# Approximate values from a learned model (not simulated directly)

ML-r²SCAN+rVV10 predicts that monolayer MoTe2 on Sn(100) has a Wad (unrelaxed) of 0.42 J/m^2.
ML-r²SCAN+U and HSE06 predicts that CrGeVO6 in P4_2nm has an ion-clamped dielectric constant of 6.70.
ML-r²SCAN gives Pd2S in P63/mmc an electrical resistivity at 300 K of 35.0 μΩ cm.
ML-r²SCAN gives LaBr2Rh in P6_3/mmc a predicted Eg of 0.39 eV.
ML-r²SCAN+rVV10 predicts that Pb(001) deposited on MoN(0001) (δ-MoN type) (remark: this method failed a lab check) has a W_sep of 1.34 J/m^2.
ML-r²SCAN with HSE06's shift gives amorphous Si73Zr27 oxynitride with 48% N (remark: a learned potential made the glass; this method failed a lab check) a predicted Tauc optical gap of 3.75 eV.
ML-r²SCAN+rVV10 predicts that BaHg2Te4 in Pnma has a hole effective mass mp* of 0.74 m₀.
ML-r²SCAN with HSE06 band edges predicts that TaCo2Ga on β-Ga2O3(-201) (remark: this method failed a lab check) has a φBn of 0.05 eV.